amorphous As54Na28Ti18 oxide; ML-r2SCAN+rVV10 (remark: a learned potential made the glass); energy of formation ΔEf: -2.04 eV atom⁻¹
amorphous Si55Ca45 oxynitride with 10% N; ML-r2SCAN+rVV10 (remark: a learned potential made the glass); energy of formation ΔEf: -2.99 eV atom⁻¹
amorphous Si78B22 oxynitride with 39% N; ML-r2SCAN+rVV10 (remark: a learned potential made the glass); energy of formation ΔEf: -2.05 eV atom⁻¹
Fe48Mn19Hf16B17 glass; ML-r²SCAN (remark: a learned potential made the glass); energy of formation ΔEf: -0.01 eV atom⁻¹
In21Ge41S38 glass; ML-r2SCAN+rVV10 (remark: a learned potential made the glass); energy of formation ΔEf: -0.23 eV atom⁻¹
62.4ZnO·21In2O3·6.4Ga2O3·10.2WO3 glass; ML-r2SCAN+rVV10 (remark: a learned potential made the glass); energy of formation ΔEf: -1.77 eV atom⁻¹
La0.66Y0.26Sr0.08O0.745N0.476 glass; ML-r2SCAN+rVV10 (remark: a learned potential made the glass); energy of formation ΔEf: -2.67 eV atom⁻¹
73.9Al2O3·26.1SrO glass; ML-r2SCAN+rVV10 (remark: a learned potential made the glass); energy of formation ΔEf: -3.25 eV atom⁻¹
amorphous Zr oxynitride with 20% N; ML-r2SCAN+rVV10 (remark: a learned potential made the glass); energy of formation ΔEf: -3.23 eV atom⁻¹
94Ta2O5·6B2O3 glass; ML-r2SCAN+rVV10 (remark: a learned potential made the glass); energy of formation ΔEf: -2.99 eV atom⁻¹
67Li2O·16.5Ga2O3·16.5HfO2 glass; ML-r2SCAN+rVV10 (remark: a learned potential made the glass); energy of formation ΔEf: -2.39 eV atom⁻¹
49.2Ta2O5·41.3ZrO2·9.5Nb2O5 glass; ML-r2SCAN+rVV10 (remark: a learned potential made the glass); energy of formation ΔEf: -3.15 eV atom⁻¹